largely disordered RhTi on amorphous ZrO2 with 2 O/nm² between them; ML-r²SCAN (remark: a learned potential made the glass; this method failed a lab check); gate electrode EWF: 3.81 eV
a-Al₂O₃ with a largely disordered IrSc overlayer, with 7 O/nm² at the interface; ML-r²SCAN (remark: a learned potential made the glass; this method failed a lab check); gate electrode EWF: 4.00 eV
a-Al₂O₃ with a TiSn overlayer; ML-r²SCAN (remark: a learned potential made the glass; this method failed a lab check); gate electrode EWF: 4.08 eV
a-ZrO₂ with a crystalline Ir₃ZrC₄ overlayer; ML-r²SCAN (remark: a learned potential made the glass; this method failed a lab check); gate electrode EWF: 4.24 eV
a-SiO₂ with an AuPb overlayer; ML-r²SCAN (remark: a learned potential made the glass; this method failed a lab check); gate electrode EWF: 3.85 eV
crystalline Pb3Mo on amorphous Al2O3; ML-r²SCAN (remark: a learned potential made the glass; this method failed a lab check); gate electrode EWF: 4.06 eV
a-Al₂O₃ with a SnMg overlayer; ML-r²SCAN (remark: a learned potential made the glass; this method failed a lab check); gate electrode EWF: 3.50 eV
PtIn on amorphous HfO2; ML-r²SCAN (remark: a learned potential made the glass; this method failed a lab check); gate electrode EWF: 4.19 eV